In0.1875Al0.625Ga0.1875N/In0.25Al0.625Ga0.125N heterojunction on a (0001) ZnO substrate by ML-HSE06+SOC (remark: this method failed a lab check) → conduction-band offset (In0.25Al0.625Ga0.125N minus In0.1875Al0.625Ga0.1875N) -0.2 eV
Y2Cr8Fe10Co4BC6 (I-4, tetragonal) by ML-r2SCAN → shear modulus of elasticity 95 GPa